Surrogate-model predictions

With ML-r2SCAN+rVV10, we obtain for the tetragonal InBi(001)/hexagonal CdS(11-20) interface (remark: this method failed a lab check: work of separation) a work per unit area to separate the interface into two free surfaces of 0.44 J m-2.